{"compound": "InxGa1−xAs (x = 0.75)/Al0.8125Ga0.1875As0.6875Sb0.3125 heterostructure (substrate: GaAs(001))", "method": "ML-HSE06 with spin–orbit coupling", "remark": "this method failed a lab check", "barrier height for electrons going from the first layer to the second layer [eV]": 0.7}
{"compound": "β-Ga2O3(001) with a Tm overlayer", "method": "ML-DFT-r2SCAN", "interface energy E_int [J/m^2]": -6.7}
{"compound": "RuCo2Sn3", "space_group": "Pmma", "system": "(010) surface", "method": "ML-RPBE", "E_ads of CH3 (RPBE) [eV]": 0.6}
{"compound": "InLiGeS4", "space_group": "I-4, No. 82", "system": "(121) surface", "method": "ML-DFT-r2SCAN", "valence band maximum below the vacuum level [eV]": 6.3}
{"compound": "P63/mmc CaIn2P2(0001) on I-42d CuAlS2(101)", "method": "ML-r2SCAN+rVV10 with HSE06 band edges", "barrier height for holes going from the film to the substrate [eV]": 1.3}
{"compound": "amorphous Si56Ga44 oxide", "method": "ML-r2SCAN+rVV10", "remark": "a learned potential made the glass", "elastic modulus [GPa]": 66}
{"compound": "silver bismuth diselenide", "space_group": "R-3m, No. 166", "system": "H at an interstitial site, at the chemical potential limit most favorable to the defect", "method": "ML-r2SCAN with HSE06 band edges", "remark": "further charges may be stable", "formation energy with the Fermi level at midgap [eV]": 1.5}
{"compound": "Li2O(110)–Sb(0001) interface", "method": "ML-r2SCAN+rVV10 with HSE06 band edges", "electron Schottky barrier [eV]": 4.5}
{"compound": "ZrTl2S3", "space_group": "P21/m, No. 11", "system": "S monovacancy", "method": "an ML model of the study of a defect (r2SCAN+rVV10, against HSE06's band edges)", "remark": "further charges may be stable", "defect formation enthalpy at mid-gap EF under the growth conditions most favourable to the defect [eV]": 1.1}
{"compound": "Ag host with Tc solute at T = 650 K", "method": "ML-DFT-r2SCAN", "grain-boundary segregation free energy ΔG_seg [eV]": 0.0}
{"compound": "BaSO4(100)–Pd(111) interface", "method": "ML-r2SCAN+rVV10 with HSE06 band edges", "electron Schottky barrier [eV]": 4.0}
{"compound": "Al(110) on top of AgYTe2(101)", "method": "ML-r2SCAN+rVV10 with HSE06 band edges", "remark": "this method failed a lab check", "electron Schottky barrier [eV]": 0.6}